Surrogate-model predictions

| Crystal | Theory | Remark | Work of separation [J/m²] |
|---|---|---|---|
| Fm-3m Ir(111) on P4/mbm Nb3Si2(110) | ML-estimated r²SCAN+rVV10 | - | 5.66 |
| C49 ZrSi₂(010)/tetragonal SrMoO₄(001) interface | ML-estimated r²SCAN+rVV10 | this method failed a lab check: work of separation | 1.63 |
| P63/mmc NiSb(10-10) on Pnma Cr3C(011) | ML-estimated r²SCAN+rVV10 | - | 3.03 |
| hexagonal LaCu₂(101̄1)/rhombohedral CdCN₂(011̄2) interface | ML-estimated r²SCAN+rVV10 | this method failed a lab check: work of separation | 1.42 |
| C2/m NbSb2(001) on I-42m Ag2BaGeS4(100) | ML-estimated r²SCAN+rVV10 | this method failed a lab check: work of separation | 1.62 |
| hcp Lu(0001)/rhombohedral KDyS₂(0001) interface | ML-estimated r²SCAN+rVV10 | this method failed a lab check: work of separation | 0.31 |
| delafossite PtCoO₂(112̄0)/tetragonal Ba₂HfS₄(110) interface | ML-estimated r²SCAN+rVV10 | this method failed a lab check: work of separation | 1.45 |
| hexagonal Dy(0001)/cubic SrPd₂(111) interface | ML-estimated r²SCAN+rVV10 | - | 2.43 |
| Al(111)/W₂B(101) interface | ML-estimated r²SCAN+rVV10 | this method has passed no lab check, and failed one on pairs that react | 3.95 |
| cubic YP(100)/orthorhombic GeS(100) interface | ML-estimated r²SCAN+rVV10 | this method failed a lab check: work of separation | 0.56 |
| hexagonal FeSn(202̄1)/hexagonal Co(0001) interface | ML-estimated r²SCAN+rVV10 | - | 3.06 |
| cubic NiAl(110)/tetragonal TaP(001) interface | ML-estimated r²SCAN+rVV10 | - | 4.22 |
| cubic YB₁₂(100)/cubic YbHg(110) interface | ML-estimated r²SCAN+rVV10 | - | 3 |
| orthorhombic BaAg₂(011)/tetragonal CuAl₂(101) interface | ML-estimated r²SCAN+rVV10 | - | 1.58 |
| tetragonal Ba₂CaWO₆(001)/tetragonal CdGeAs₂(100) interface | ML-estimated r²SCAN+rVV10 | - | 1.28 |
| orthorhombic Ru₂Si(001)/tetragonal CuAlS₂(101) interface | ML-estimated r²SCAN+rVV10 | this method failed a lab check: work of separation | 1.82 |